ML-HSE06 + spin-orbit coupling gives the Al0.25In0.75P/Ge0.5Si0.5 heterojunction on a (001) GaAs substrate (remark: this method failed a lab check) a conduction band lineup (Si0.5Ge0.5 measured from In0.75Al0.25P) of -0.37 eV.